Properties predicted by machine learning for possibly hypothetical materials (not calculations):

[ML-r²SCAN] Ca3Cu8Ni14 (P-3m1): transverse contraction ratio = 0.307